{"compound": "cubic TiRu(100)/cubic TiCoSb(110) contact", "method": "ML-r2SCAN+rVV10 with HSE06 band edges", "remark": "this method failed a lab check", "n-type SBH [eV]": 0.70}
{"compound": "Cmcm TaB(010) on Pca21 ZrO2(100)", "method": "ML-r2SCAN+rVV10 with HSE06 band edges", "remark": "this method failed a lab check", "n-type SBH [eV]": 1.36}
{"compound": "hexagonal TaSi2(0001)/cubic BaSnO3(100) contact", "method": "ML-r2SCAN+rVV10 with HSE06 band edges", "remark": "this method failed a lab check", "n-type SBH [eV]": -0.48}
{"compound": "orthorhombic Hf3AlN(021)/tetragonal AlGaAs2(100) [zincblende (110)] contact", "method": "ML-r2SCAN+rVV10 with HSE06 band edges", "remark": "this method failed a lab check", "n-type SBH [eV]": 0.76}
{"compound": "body-centered cubic Nb(110)/cubic CeO2(111) contact", "method": "ML-r2SCAN+rVV10 with HSE06 band edges", "remark": "this method failed a lab check", "n-type SBH [eV]": 0.75}
{"compound": "body-centered cubic Ta(100)/cubic Sc2O3(110) contact", "method": "ML-r2SCAN+rVV10 with HSE06 band edges", "remark": "this method failed a lab check", "n-type SBH [eV]": 1.19}
{"compound": "P63/mmc Zr(10-11) on Pnma NdScO3(101)", "method": "ML-r2SCAN+rVV10 with HSE06 band edges", "remark": "this method failed a lab check; 4f levels left out", "n-type SBH [eV]": 1.61}
{"compound": "rhombohedral Bi4Se3(0001)/pyrochlore-type La2Zr2O7(110) contact", "method": "ML-r2SCAN+rVV10 with HSE06 band edges", "remark": "this method failed a lab check", "n-type SBH [eV]": 3.19}